tetragonal K₄Rb₂ScInF₁₂ (space group I4/m), single In ↔ K site swap, charge: 0 | ML-r2SCAN | formation energy of a close antisite pair 2.0 eV
Sc2Rh5ZnGa2 (space group P4/mbm), Ga and Zn on each other's sites, charge: 0 | ML-r2SCAN | formation energy of a close antisite pair 0.3 eV
hexagonal Zr₆CuSn₂ (space group P-62m), single Sn ↔ Cu site swap, charge: 0 | ML-r2SCAN | formation energy of a close antisite pair 1.2 eV
Mn3CoIrRh3 (space group Pm-3m), Co and Rh on each other's sites, charge: 0 | ML-r2SCAN | formation energy of a close antisite pair 0.0 eV
orthorhombic Sr₂Sb₂O₇ (space group Cmcm), single Sr ↔ Sb site swap, charge: 0 | ML-r2SCAN | formation energy of a close antisite pair 4.8 eV
tetragonal Pd₂Ru₁₄PtRh₇ (space group I4mm), single Rh ↔ Pt site swap, charge: 0 | ML-r2SCAN | formation energy of a close antisite pair -0.4 eV
Ca4PtO6 (space group R-3c), Ca and Pt on each other's sites, charge: 0 | ML-r2SCAN | formation energy of a close antisite pair 3.7 eV
double perovskite NaLa₂IrO₆, single Na ↔ Ir site swap, charge: 0 | ML-r2SCAN | formation energy of a close antisite pair 2.1 eV
hexagonal YAgSn (space group P6₃mc), single Ag ↔ Sn site swap, charge: 0 | ML-r2SCAN | formation energy of a close antisite pair 1.9 eV
orthorhombic Y₃Sn₄ (space group Cmcm), single Sn ↔ Y site swap, charge: 0 | ML-r2SCAN | formation energy of a close antisite pair 2.5 eV
tetragonal Ni₅CuP₄ (space group I-4m2), single Ni ↔ P site swap, charge: 0 | ML-r2SCAN+rVV10 | formation energy of a close antisite pair 2.2 eV
cubic Pt₃Mo (space group Fm-3m), single Pt ↔ Mo site swap, charge: 0 | ML-r2SCAN | formation energy of a close antisite pair 0.9 eV
hexagonal NH₄MnBr₃ (space group P6₃), single H ↔ N site swap, charge: 0 | ML-r2SCAN | formation energy of a close antisite pair 2.4 eV
Y7InO12 (space group C2/c), In and Y on each other's sites, charge: 0 | ML-r2SCAN | formation energy of a close antisite pair 0.2 eV
triclinic Ni₈GeSi₇ (space group P-1), single Ge ↔ Si site swap, charge: 0 | ML-r2SCAN | formation energy of a close antisite pair 0.0 eV
GdSb2O4I (space group P4/mmm), Sb and I on each other's sites, charge: 0 | ML-r2SCAN | formation energy of a close antisite pair 4.9 eV
orthorhombic Sc₂TeO₆ (space group Aea2), single Sc ↔ Te site swap, charge: 0 | ML-r2SCAN | formation energy of a close antisite pair 2.3 eV
V3Ru2 (space group I4/mmm), Ru and V on each other's sites, charge: 0 | ML-r2SCAN | formation energy of a close antisite pair 0.4 eV
BAlSb2 (space group R3m), Al and B on each other's sites, charge: 0 | ML-r2SCAN+rVV10 | formation energy of a close antisite pair 0.4 eV
rhombohedral Sc₄Rh₂PtGa (space group R-3m), single Ga ↔ Sc site swap, charge: 0 | ML-r2SCAN | formation energy of a close antisite pair 1.1 eV
trigonal SrLaAsO₅ (space group P3₁21), single As ↔ La site swap, charge: 0 | ML-r2SCAN | formation energy of a close antisite pair 4.4 eV
hexagonal CrNiGa (space group P-62m), single Ga ↔ Ni site swap, charge: 0 | ML-r2SCAN | formation energy of a close antisite pair 0.8 eV
MgV3Pd3Au (space group P-6m2), Pd and V on each other's sites, charge: 0 | ML-r2SCAN | formation energy of a close antisite pair 0.3 eV
tetragonal SrFe₄Ge₂ (space group P4₂/mnm), single Fe ↔ Ge site swap, charge: 0 | ML-r2SCAN | formation energy of a close antisite pair 1.4 eV